Estimated by a model fitted to DFT

We ran ML-predicted HSE06 on nitrogen substituting for oxygen next to a missing hafnium atom in Hf0.5Zr0.5O2 in hafnia's polar orthorhombic form, with Hf and Zr in alternate (001) planes (remark: shallow levels aren't counted) and found that its energy of the -2/-3 transition above the valence band top is 2.91 eV.
When a C_Al substitution next to Hf on the Al site in θ-Al2O3 is calculated with surrogate HSE06 (remark: shallow levels aren't counted), the transition level above valence band (+2/0) is 3.96 eV.
When Sn at a site normally held by Zr next to In at a site normally held by Zr in monoclinic ZrO2 (P21/c) is calculated with ML-HSE06 (remark: shallow levels aren't counted), the transition level above valence band (-1/-3) is 4.33 eV.
We ran ML-estimated HSE06 on substitutional As on the O site as a nearest neighbour of the W_Hf substitutional defect in monoclinic HfO2 (remark: shallow levels aren't counted) and found that its transition level above valence band (0/-1) is 3.86 eV.
When a nearest-neighbor pair of a tellurium atom occupying a silicon site and gallium substituting for silicon in 4H-SiC is calculated with ML-estimated HSE06 (remark: shallow levels aren't counted), the +1/0 thermodynamic level (from VBM) is 2.68 eV.
When the P_Al-Sr_Al pair in wurtzite AlN is calculated with surrogate HSE06 (remark: shallow levels aren't counted), the ε(+2/+1) above the valence band maximum is 0.44 eV.